ML estimates for materials that may not exist:

compound, space group, case, theory, remark, result
Hf4Th4Te5As6(301) surface, Pnma, -, ML-r²SCAN, -, electron work function 3.90 eV
Ba3Y2Sc4O12, Pnma, -, ML-r²SCAN, without LO-TO splitting, highest optical phonon frequency at Γ 698 cm^-1
Sm0.9Al0.1O1.5/Si insulator-semiconductor interface, -, -, ML-r2SCAN with hybrid band edges, a learned potential made the glass; this method failed a lab check; 4f levels left out, electron barrier height 1.67 eV
Al2SbAs, P-4m2, Sb-on-Al antisite, ML-HSE, further charges may be stable, donor level (+1/0) above E_v 0.92 eV